Task: estimate the ML-r2SCAN+rVV10 result for Sr4Y2FeNi2Au3 (space group P-3m1).
Answer: R(550 nm) 52.9 %

Task: estimate the ML-r2SCAN result for PtZn5ScMg10 (space group I-4m2).
Answer: R(550 nm) 73.1 %

Task: estimate the ML-r2SCAN result for AgIr3Sr (space group P2).
Answer: R(550 nm) 58.2 %

Task: estimate the ML-r2SCAN result for Cu12Y2La7Si10 (space group P31m).
Answer: R(550 nm) 48.7 %

Q: What does ML-r2SCAN give for Ti4CrSb4Ru3Pt4 (space group I-4m2)?
A: The R(550 nm) is 52.1 %.

Q: What does ML-r2SCAN give for O4RhPt (space group P4/mmm)?
A: The R(550 nm) is 28.1 %.

Task: estimate the ML-r2SCAN result for Ni2Au2GeSi (space group P-3).
Answer: R(550 nm) 55.3 %

Q: What does ML-r2SCAN give for MgIr2Cu2 (space group C2/m)?
A: The R(550 nm) is 61.0 %.